These calculated values have been blurred a little, so none is exact

crystal  symmetry  case  method  remark  result
bixbyite indium sesquioxide  Ia-3  pair made of W substituting for In and a vacant In site  approximate HSE06 hybrid DFT  the host may rearrange around W_In–v_In(+3)  E$_b$ (positive means attraction) for (W$_{\mathrm{In}}$–Va$_{\mathrm{In}}$)[3+] from W$_{\mathrm{In}}$[3+] + Va$_{\mathrm{In}}$[0] 1.3 eV
hafnium zirconate  Pc  pair made of Al substituting for Zr and Sr substituting for Hf, ordered alloy  approximate HSE06 hybrid DFT  the host may rearrange around Al_Zr–Sr_Hf(0)  E$_b$ (positive means attraction) for neutral pair from neutral constituents 1.33 eV
zinc-blende boron monoarsenide  F-43m  H$_{\mathrm{i}}$ migration, q = -1  approximate r2SCAN meta-GGA  -  3D migration barrier 1.09 eV
sinoite (disilicon dinitride oxide)  -  pair made of C substituting for N and a vacant O site  approximate HSE06 hybrid DFT  -  double acceptor level (-/2-) below E$_c$ 0.3 eV
ZnO  P63mc  N migration by the interstitial mechanism, wurtzite, charge +1, unpaired electrons: 2  approximate r2SCAN meta-GGA  -  3D migration barrier 2.52 eV
HfO2  Pca21  Si on Hf's site next to interstitial H  approximate HSE06 hybrid DFT  -  E$_b$ (positive means attraction) for (Si$_{\mathrm{Hf}}$–H$_{\mathrm{i}}$)[+] from Si$_{\mathrm{Hf}}$[0] + H$_{\mathrm{i}}$[+] 0.79 eV
sapphire (aluminium oxide)  -  pair made of Ge substituting for Al and Y substituting for Al  approximate HSE06 hybrid DFT  -  E$_b$ (positive means attraction) for (Ge$_{\mathrm{Al}}$–Y$_{\mathrm{Al}}$)[+] from Ge$_{\mathrm{Al}}$[+] + Y$_{\mathrm{Al}}$[0] -0.19 eV
fcc platinum  Fm-3m  vacancy-assisted diffusion of substitutional Sn on Pt sites  approximate r2SCAN meta-GGA  -  3D migration barrier 1.48 eV
diamond cubic elemental silicon  -  single vacancy  approximate HSE06 hybrid DFT  -  double donor level (2+/+) above E$_v$ 0.17 eV
2H-tungsten(IV) selenide  -  pair made of Mo substituting for W and a vacant W site  approximate HSE06 hybrid DFT  -  E$_b$ (positive means attraction) for Fermi level at the valence band maximum -0.31 eV
fluorite-type calcium difluoride  Fm-3m  N$_{\mathrm{i}}$ migration, q = -1, unpaired electrons: 2  approximate r2SCAN meta-GGA  -  3D migration barrier 0.56 eV
SiC  P63mc  N migration by the interstitial mechanism, 4H, charge 0, unpaired electrons: 1  approximate HSE06 hybrid DFT  -  migration barrier within the (0 0 1) plane 2.5 eV
diamond-cubic germanium  Fd-3m  pair made of P at a substitutional site and interstitial F  approximate HSE06 hybrid DFT  -  E$_b$ (positive means attraction) for neutral pair from neutral constituents 0.76 eV
α-quartz silicon(IV) oxide  -  pair made of Ga substituting for Si and Ge substituting for Si  approximate HSE06 hybrid DFT  -  E$_b$ (positive means attraction) for (Ga$_{\mathrm{Si}}$–Ge$_{\mathrm{Si}}$)[-] from Ga$_{\mathrm{Si}}$[-] + Ge$_{\mathrm{Si}}$[0] -0.26 eV
fcc gold  Fm-3m  vacancy-assisted diffusion of substitutional vanadium on Au sites  approximate r2SCAN meta-GGA  -  3D migration barrier 0.85 eV
indium gallium zinc oxide  P2/m  pair made of F substituting for O and Si substituting for Ga, ordered alloy  approximate HSE06 hybrid DFT  -  E$_b$ (positive means attraction) for neutral pair from neutral constituents -0.22 eV
YF3  Pnma  Hf migration by the interstitial mechanism, orthorhombic, charge +4  approximate HSE06 hybrid DFT  The lowest form's or the saddle's largest moves, in the smaller cell and then in HSE06, add up to over 0.8 Å, so HSE06's value is less sure  migration energy barrier along the [0 1 0] direction 1.86 eV
wurtzite aluminium nitride  P6$_3$mc  pair made of Ge substituting for Al and a vacant Al site  approximate HSE06 hybrid DFT  v_Al can rearrange into a lower defect  E$_b$ (positive means attraction) for Fermi level in the middle of the gap 1.37 eV
bulk 2H-tungsten(IV) sulfide  P6$_3$/mmc  Ga$_{\mathrm{i}}$ migration, q = +1  approximate r2SCAN meta-GGA  r2SCAN's barrier changed by -0.15 eV from the smaller supercell to the larger, so it may not be converged in the cell's size  migration barrier within the (0 0 1) plane 1.14 eV
h-boron nitride  P6$_3$/mmc  pair made of C substituting for B and C substituting for B  approximate HSE06 hybrid DFT  -  E$_b$ (positive means attraction) for (C$_{\mathrm{B}}$–C$_{\mathrm{B}}$)[0] from C$_{\mathrm{B}}$[0] + C$_{\mathrm{B}}$[0] 0 eV
α-tin(II) oxide  -  pair made of In substituting for Sn and Na substituting for Sn  approximate HSE06 hybrid DFT  -  transition level (0/2-) above E$_v$ 0.06 eV
ordered zinc-blende InGaAs$_2$  P-4m2  Ca$_{\mathrm{i}}$ migration, q = +2  approximate HSE06 hybrid DFT  -  migration barrier within the (0 0 1) plane 1.05 eV
diamond (carbon)  -  pair made of Sn at a substitutional site and Sn at a substitutional site  approximate HSE06 hybrid DFT  Sn_C–Sn_C(+1) may not be converged  E$_b$ (positive means attraction) for (Sn$_{\mathrm{C}}$–Sn$_{\mathrm{C}}$)[+] from Sn$_{\mathrm{C}}$[0] + Sn$_{\mathrm{C}}$[0] + h⁺ -2.32 eV
cubic gallium monophosphide  -  pair made of S substituting for P and a vacant P site  approximate HSE06 hybrid DFT  the host may rearrange around S_P–v_P(0); S_P–v_P(-1) can rearrange into a lower defect; the host may rearrange around S_P–v_P(-1); S_P–v_P can rearrange into a lower defect  acceptor level (0/-) below E$_c$ 0.92 eV
wurtzite gallium mononitride  -  pair made of B substituting for Ga and Mg substituting for Ga  approximate HSE06 hybrid DFT  -  acceptor level (0/-) above E$_v$ 0.46 eV
zinc-blende aluminium arsenide  -  pair made of O substituting for As and interstitial H  approximate HSE06 hybrid DFT  the host may rearrange around O_As–H_i(-2); at or just beyond a band edge in HSE06  transition level (0/2-) above E$_v$ 2.34 eV
zinc-blende gallium monoarsenide  F-43m  pair made of an As antisite on the Ga site and Zn substituting for Ga  approximate HSE06 hybrid DFT  -  acceptor level (0/-) above E$_v$ 0.83 eV
bixbyite yttrium(III) oxide  -  pair made of Hf substituting for Y and N substituting for O  approximate HSE06 hybrid DFT  Hf_Y–N_O(+5) may not be converged  transition level (5+/3+) above E$_v$ 1.21 eV
monoclinic zirconium oxide  -  pair made of Ga substituting for Zr and Ga substituting for Zr  approximate HSE06 hybrid DFT  -  E$_b$ (positive means attraction) for (Ga$_{\mathrm{Zr}}$–Ga$_{\mathrm{Zr}}$)[2-] from Ga$_{\mathrm{Zr}}$[-] + Ga$_{\mathrm{Zr}}$[-] 0.03 eV
rutile (titanium(IV) oxide)  -  interstitial H  approximate HSE06 hybrid DFT  sensitive to the host's soft mode  donor level (+/0) above E$_v$ 2.89 eV